Properties predicted by machine learning for real and hypothetical materials:

ML-DFT (r2SCAN) run on In9Ga2Fe14Co21Ag3 (P3m1) finished: current spin polarisation P = 83 %
ML-DFT (r2SCAN) run on Sc3Cu (Imm2) finished: current spin polarisation P = 2 %
ML-DFT (r2SCAN) run on Rh2Fe3Pt4 (C2/m) finished: current spin polarisation P = 45 %
ML-DFT (r2SCAN) run on Sc9Zn4Ni9Ir4 (Cmc2_1) finished: current spin polarisation P = 7 %
ML-DFT (r2SCAN) run on SrFe5Si3 (Cmcm) finished: current spin polarisation P = 58 %
ML-DFT (r2SCAN) run on ScZnIn3FePd10 (R3) finished: current spin polarisation P = 25 %
ML-DFT (r2SCAN) run on Ti2VCo3Os14 (P3) finished: current spin polarisation P = -3 %
ML-DFT (r2SCAN) run on Y5U15Sn4P2Pd6 (Cm) finished: current spin polarisation P = -32 %
ML-DFT (r2SCAN) run on Y2CoTi2N5 (Cm) finished: current spin polarisation P = -21 %
ML-DFT (r2SCAN) run on PdCr2Pt6 (C2/m) finished: current spin polarisation P = 4 %
ML-DFT (r2SCAN) run on TaMnGa (Imma) finished: current spin polarisation P = 6 %
ML-DFT (r2SCAN) run on RuPd5Ga (P4/mmm) finished: current spin polarisation P = 21 %
ML-DFT (r2SCAN) run on Ni3GeSb (Pnma) finished: current spin polarisation P = 20 %
ML-DFT (r2SCAN) run on Y4Ru2Rh (R-3m) finished: current spin polarisation P = 3 %
ML-DFT (r2SCAN) run on Ti5TcCr6 (P6/mmm) finished: current spin polarisation P = -6 %
ML-DFT (r2SCAN) run on MgMnSbRhW2 (Amm2) finished: current spin polarisation P = 6 %
ML-DFT (r2SCAN) run on FeRu14Ir (Amm2) finished: current spin polarisation P = -1 %
ML-DFT (r2SCAN) run on Ti2V5Fe10Mo (P4/mmm) finished: current spin polarisation P = 23 %
ML-DFT (r2SCAN) run on V2FeMn5 (Pbam) finished: current spin polarisation P = 55 %
ML-DFT (r2SCAN) run on Zn4Ni2RuC5 (Fm-3m) finished: current spin polarisation P = 11 %
ML-DFT (r2SCAN) run on IrPdNi6 (P4/mmm) finished: current spin polarisation P = 34 %
ML-DFT (r2SCAN) run on CMn2Co (P4/mmm) finished: current spin polarisation P = 29 %
ML-DFT (r2SCAN) run on TaCrAu4 (P4/mmm) finished: current spin polarisation P = 0 %
ML-DFT (r2SCAN) run on Al6Cr2Ir3PtRh9 (P4/mmm) finished: current spin polarisation P = -6 %